Compound, Space group, System, Functional, Remark, Result
amorphous Y0.9Nb0.1O1.6 on 4H-SiC, -, -, ML-r2SCAN with hybrid band edges, a learned potential made the glass; this method failed a lab check, conduction band lineup (Y0.9Nb0.1O1.6 measured from 4H-SiC) -0.11 eV
"amorphous HfO2 covered by Ti3Cu, with 4.5 interfacial O atoms per nm²", -, -, ML-DFT (r2SCAN), a learned potential made the glass, W_sep (unrelaxed) 3.81 J/m^2
La3YTe6, P21/c, -, ML-r2SCAN+rVV10, -, modulus of rigidity (G) 18.7 GPa
SrLaScO4, Cmcm, (010) surface, ML-DFT (r2SCAN), -, ionization potential (IP) 4.45 eV
C3H2F3P, P212121, -, ML-r2SCAN+rVV10, -, hole effective mass mh* 7.6 m₀
nickel(II) chromate (NiCrO4), Pnma, (111) facet, ML-r2SCAN+U, -, γ_surf 0.66 J/m^2
SrFe3SiGe, R-3m, "neutral missing Sr atom, Sr-rich conditions", ML-DFT (r2SCAN), -, formation energy 2.81 eV
RaCaMgN2, Cmc21, -, ML-r2SCAN+rVV10, -, conduction-band effective mass 0.37 m₀